Surrogate-model predictions

- wurtzite AlN [P63mc], Fe_Al-Fe_Al complex: estimated HSE06 binding energy when E_F lies at the conduction band's bottom -0.31 eV
- GeO2 [P42/mnm], carbon migration by the interstitial mechanism, rutile, charge +2: estimated HSE06 activation energy for migration 1.72 eV
- zircon (ZrSiO4), B_Zr-Si_O complex: ML-estimated HSE06 reaction energy gain for B_Zr(-1) + Si_O(-1) → B_Zr–Si_O(-2) 1.95 eV
- bulk 2H-MoS2, nearest-neighbour pair of a single Mg atom replacing Mo and substitutional Al on the Mo site: estimated HSE06 (remark: shallow levels aren't counted) energy of the -2/-3 transition below the conduction band bottom 0.33 eV
- zinc-blende GaP, Te_P–V_P complex, q = +2: estimated r2SCAN hopping barrier for long-range diffusion 2.99 eV
- TiSi2 [Fddd], palladium hopping via vacancies, C54, on Si's site, paired with a vacancy of Si: ML-estimated r2SCAN long-range migration barrier 1.24 eV
- zinc-blende AlAs, C_As-F_As complex: ML-predicted HSE06 binding energy evaluated at mid-gap 0.62 eV
- 4H-SiC, Ca on the Si site paired with P replacing a C atom: ML-estimated HSE06 neutral binding energy 2.88 eV